ML estimates for materials that may not exist

- La2NiIrGe4 (Amm2): ML-r²SCAN free-carrier plasma frequency 4.1 eV